Output of a DFT surrogate for materials that may not exist (not simulated directly)

ML-r2SCAN meta-GGA run on Mn5NbN5 (C2/m) finished: interband ε2 (1.25 eV) = 22.5
ML-r2SCAN+rVV10 run on TaCrSe5 (P21/m) finished: absorption of a small sphere in water (400 to 700 nm) = 11.5 μm²/μm³
ML-r2SCAN meta-GGA run on Li2MgIn (Fm-3m) finished: rms Fermi velocity = 11.2 ×10⁵ m/s
ML-r2SCAN meta-GGA run on RhLiNa2H4 (Cmcm) finished: total infrared intensity = 6253 km/mol